All values below are estimates from a machine-learned model of what the named method would give, not calculations or measurements. Some random noise has been added.

System: the Ag(111)/LaAlO3(10-14) (rhombohedral perovskite structure) boundary decorated with Mg at a dose of 1.2e15 cm^-2 (remark: not checked against measurements); functional: ML-r2SCAN; work of separation: 1.0 J/m².
If ML-HSE06 is used for a pair of adjacent defects in LaAlO3 comprising one Be atom in place of a host La atom and the La vacancy, the resulting neutral binding energy (referenced to the two isolated neutral defects, positive if pairing is favoured) is about 0.0 eV.
Method: ML-HSE06; property: binding energy (drop in energy from two distant neutral defects to one neutral pair); structure: the nearest-neighbour pair of Co at an interstitial site and interstitial Au in La2O3; value: 3.23 eV.
Applied to an interface between TaGe2 and Si(110) containing a single Nb interstitial (remark: an idealized interface), ML-r2SCAN gives the segregation energy (minimum dopant energy over interface sites minus its energy within the semiconductor) as about -2.6 eV.
Modelling Bi on the In sublattice and the Zr_i defect on neighbouring sites in InP (F-43m) with ML-HSE06, one finds that the pair binding strength (energy by which the neutral pair lies below its separate neutral constituents) is about 0.9 eV.
We consider P occupying one Si site at the SiGe(110) face beneath a layer of V5Si3 (relaxed from COD 1539602) (remark: an idealized interface), for which the ML-r2SCAN dopant segregation energy (positive if the dopant prefers the semiconductor interior to every interface site) is -1.0 eV.
We consider a vacant site bordered by one N and one Be in substitutional positions in Ge (Fd-3m), for which the ML-HSE06 overall cluster binding energy (all species neutral, positive when more stable than the fully separated parts) is 2.39 eV.
For the Se_Ge substitutional defect with the Nb-on-Ge substitution as its nearest neighbour in SiGe (F-43m), the ML-HSE06 pair dissociation energy (energy needed to split the neutral pair into isolated neutral defects) is 1.1 eV.
Using ML-HSE06, we find that the neutral-pair binding energy for a single Au interstitial and the Zn interstitial side by side in SiGe is 0.96 eV.
For a complex of Y on the Si sublattice and a single C atom replacing Ge at nearest-neighbour separation in SiGe (F-43m), we find the ML-HSE06 pair binding strength (energy by which the neutral pair lies below its separate neutral constituents) to be 1.8 eV.
Our ML-HSE06 estimate of the pair binding strength (energy by which the neutral pair lies below its separate neutral constituents) for Cd at a site normally held by Ge and a single Si vacancy side by side in SiGe, ordered as zinc blende (the real alloy is random) is 2.2 eV.
Our ML-r2SCAN estimate of the best-site segregation energy for an interstitial Cl atom at the Bi (arsenic type)/SiGe(001) interface (remark: an idealized interface) is -2.7 eV.
In ML-r2SCAN+rVV10, the work of separation after relaxation associated with Ce(001) on Ta2C(01-11) (anti-CdI2 structure) with 7.7e14 atoms/cm² of C where the two meet (remark: this method has passed no lab check, and failed one on pairs that react) is 3.29 J/m2.
This section concerns an interstitial Fe atom at the ZrGe/Ge(001) interface (remark: an idealized interface), whose interfacial segregation energy in ML-r2SCAN is -3.4 eV.
The binding energy (cost of moving the two defects far apart, all species neutral) for Si with the La_Si substitutional defect sitting right next to one Zr atom in place of a host Si atom, according to ML-HSE06, is 2.8 eV.
This section concerns the Mn_Si substitutional defect and a single Be atom replacing Ge in adjacent positions in the SiGe lattice, whose neutral-state binding energy in ML-HSE06 is about 0.47 eV.
The table lists the ML-HSE06 pair binding energy (energy of the isolated neutral defects minus that of the neutral pair) for the Cu-on-Si substitution directly beside Sb substituting for Si in Si (Fd-3m) as 1.4 eV.
